Estimated by a model fitted to DFT

At the ML-predicted r2SCAN+rVV10 level, a MoSi2-type TaNi$_{2}$(001)/cubic YP(100) junction shows a work of separation of 2.47 J/m2.
At the ML-predicted r2SCAN+rVV10 level, P63mc MoN(10-10) on Pnnm PtGe2(110) shows a work of separation of 1.91 J/m2.
According to ML-predicted r2SCAN+rVV10, a tetragonal Ta$_{5}$Si$_{3}$(110)/orthorhombic TaNi$_{3}$(100) junction has a work of separation of 4.54 J/m2.
At the ML-predicted r2SCAN+rVV10 level, a hexagonal PtSn(10$\bar{1}$0)/cubic ZnS(100) junction (remark: this method failed a lab check: work of separation) shows a work of separation of 1.24 J/m2.
At the ML-predicted r2SCAN+rVV10 level, a rhombohedral AgInO$_{2}$(11$\bar{2}$0)/cubic PbTiO$_{3}$(110) junction shows a work of separation of 1.26 J/m2.
According to ML-predicted r2SCAN+rVV10, a cubic LaCd(110)/hexagonal Ti(0001) junction has a work of separation of 2.64 J/m2.
At the ML-predicted r2SCAN+rVV10 level, Cmcm FeAl6(100) on F-43m InAs(110) (remark: this method failed a lab check: work of separation) shows a work of separation of 1.4 J/m2.
At the ML-predicted r2SCAN+rVV10 level, Pnma TiB(210) on Pmmn TaNi3(010) shows a work of separation of 5.38 J/m2.
According to ML-predicted r2SCAN+rVV10, a tetragonal ZnF$_{2}$(110)/tetragonal Ga$_{2}$AsP(100) [zincblende (110)] junction has a work of separation of 0.51 J/m2.
At the ML-predicted r2SCAN+rVV10 level, C2/m Sr2Ru3O10(10-1) on I4/mmm Sr3Ti2O7(001) (remark: this method failed a lab check: work of separation) shows a work of separation of 0.93 J/m2.
At the ML-predicted r2SCAN+rVV10 level, a tetragonal ZrO$_{2}$(100)/rhombohedral ZnTiO$_{3}$(10$\bar{1}$4) junction shows a work of separation of 1.97 J/m2.
At the ML-predicted r2SCAN+rVV10 level, Fm-3m GdSb(100) on Im-3m W(110) shows a work of separation of 3.11 J/m2.
At the ML-predicted r2SCAN+rVV10 level, Tl(0001) on top of B-terminated ScB$_{2}$(11$\bar{2}$1) (remark: this method has passed no lab check, and failed one on pairs that react) shows a work of separation of 1.44 J/m2.
At the ML-predicted r2SCAN+rVV10 level, Pm-3m ScRh3(100) on P63/m Ti3Se4(10-10) shows a work of separation of 2.56 J/m2.
According to ML-predicted r2SCAN+rVV10, a B$_{27}$-TiB(001)/cubic PdCu$_{3}$(110) junction has a work of separation of 3.85 J/m2.
At the ML-predicted r2SCAN+rVV10 level, RuAl(110) on top of β-silicon nitride-structured Si$_{3}$N$_{4}$(0001) (remark: this method failed its lab check) shows a work of separation of 2.54 J/m2.
According to ML-predicted r2SCAN+rVV10, a rutile RuO$_{2}$(101)/α-Mg$_{3}$Sb$_{2}$(01$\bar{1}$1) junction (remark: this method failed a lab check: work of separation) has a work of separation of 1.89 J/m2.
According to ML-predicted r2SCAN+rVV10, Co(0001) on top of N-terminated tungsten carbide-structured TaN(0001) (remark: this method has passed no lab check, and failed one on pairs that react) has a work of separation of 3.7 J/m2.
According to ML-predicted r2SCAN+rVV10, a tetragonal Ni$_{3}$P(110)/rock-salt InTe(110) junction has a work of separation of 1.46 J/m2.
According to ML-predicted r2SCAN+rVV10, a fcc Ac(111)/cubic Mg$_{2}$Ge(111) junction (remark: this method failed a lab check: work of separation) has a work of separation of 1.19 J/m2.
According to ML-predicted r2SCAN+rVV10, Pm-3m CuAu3(110) on F-43m TiPtGe(100) (remark: this method failed a lab check: work of separation) has a work of separation of 2.97 J/m2.
According to ML-predicted r2SCAN+rVV10, a fcc Pb(110)/perovskite Ti$_{3}$AlN(110) junction has a work of separation of 2.62 J/m2.
According to ML-predicted r2SCAN+rVV10, a hexagonal Nb$_{3}$Se$_{4}$(10$\bar{1}$0)/monoclinic NbSe$_{3}$(001) junction has a work of separation of 1.4 J/m2.
At the ML-predicted r2SCAN+rVV10 level, Bi(0001) on SrMoO4(112) (scheelite structure) (remark: this method failed a lab check: a work of adhesion's change between two substrates) shows a work of separation of 0.34 J/m2.